formula  space group  case  functional  C$_v$-weighted anharmonic phonon linewidth as % of frequency
Mg$_3$In$_2$O$_6$  No. 146  at 300 K  ML-r2SCAN+rVV10  1.47
Nb3Bi3S8O4  Amm2  at 300 K  ML-r²SCAN  4.22
RaCrGeO$_6$  No. 5  at 300 K  ML-r²SCAN  2.85
Pu$_2$Bi$_3$O$_5$F$_5$  No. 62  at 300 K  ML-r²SCAN  5.35
Lu2Ge2O7  P41212  at 300 K  ML-r²SCAN  1.84
TlGaS2  P-4m2  at 300 K  ML-r2SCAN+rVV10  6.04
Ca2LaMgNb3O12  P21/c  at 300 K  ML-r²SCAN  3.56
CaMnIrO$_6$  No. 149  at 300 K  ML-r2SCAN+U  1.10
SiAsSe$_3$  No. 148  at 300 K  ML-r2SCAN+rVV10  2.31
CsIn  No. 218  at 300 K  ML-r²SCAN  4.94
Ag$_2$NiSiS$_4$  No. 166  at 300 K  ML-r²SCAN  6.01
Bi2MgZrO6  P21/c  at 300 K  ML-r²SCAN  5.78
Sr$_2$CaB$_6$O$_{12}$  No. 148  at 300 K  ML-r²SCAN  4.40
Au(SO3)F  P21/c  at 300 K  ML-r2SCAN+U  4.41
RbCoCl$_3$  No. 194  at 300 K  ML-r2SCAN+U+rVV10  6.58
spinel ZnSc$_2$O$_4$  -  at 300 K  ML-r²SCAN  1.74
ordered Mg$_{0.5}$Zn$_{0.5}$Te  No. 8  at 300 K  ML-r2SCAN+rVV10  0.97
LiMn(TeO4)F  P-1  at 300 K  ML-r2SCAN+U  3.87
In$_6$AsP$_4$N  No. 9  at 300 K  ML-r2SCAN+rVV10  0.72
AlCrW$_2$O$_8$  No. 13  at 300 K  ML-r2SCAN+U  1.28
GdCu$_3$O$_3$  No. 17  at 300 K  ML-r²SCAN  3.56
Ra$_3$Y$_2$H$_2$O$_5$  No. 4  at 300 K  ML-r²SCAN  4.66
La2MgZrO6  P21/c  at 300 K  ML-r²SCAN  2.98
Na$_2$Ca$_3$Y$_2$F$_{14}$  No. 199  at 300 K  ML-r²SCAN  6.32
Ca$_5$Cu$_2$P$_2$N$_8$  No. 60  at 300 K  ML-r²SCAN  1.98
Sr$_4$PtO$_6$  No. 167  at 300 K  ML-r²SCAN  1.88
GaBi$_3$Te$_3$Se$_3$  No. 156  at 300 K  ML-r²SCAN  4.01
LaAu3Sc4O12  Im-3  at 300 K  ML-r²SCAN  1.13
Sr3MgOAs2  P4/mmm  at 300 K  ML-r²SCAN  2.77
Cs$_2$SiSb$_4$  No. 12  at 300 K  ML-r2SCAN+rVV10  2.80
Ba$_3$Sr$_2$CaTe$_6$  No. 12  at 300 K  ML-r2SCAN+rVV10  1.06
Na16MgHg5Te11  I213  at 300 K  ML-r2SCAN+rVV10  6.14